crystal & method & remark & electron barrier [eV] \\
\hline
HfTe2/single-layer MoSSe (S side down) contact & ML-r2SCAN+rVV10 with HSE06 band edges & this method failed a lab check & 0.50 \\
VN(100)/single-layer SnSe contact & ML-r2SCAN+rVV10 with HSE06 band edges & this method failed a lab check & 0.40 \\
CoSi2(110)/single-layer antimonene contact & ML-r2SCAN+rVV10 with HSE06 band edges & this method failed a lab check & 0.84 \\
Cr(110)/single-layer PtTe2 contact & ML-r2SCAN+rVV10 with HSE06 band edges & this method failed a lab check & 1.03 \\
RuAl(110)/single-layer BiOCl contact & ML-r2SCAN+rVV10 with HSE06 band edges & this method failed a lab check & -0.26 \\
Sb(01-12)/single-layer h-BN contact & ML-r2SCAN+rVV10 with HSE06 band edges & this method failed a lab check & 3.00 \\
Tl(10-10)/single-layer MoSi2N4 contact & ML-r2SCAN+rVV10 with HSE06 band edges & this method failed a lab check & 0.08 \\
monolayer phosphorene on Y(10-10) & ML-r2SCAN+rVV10 with HSE06 band edges & this method failed a lab check & 0.88 \\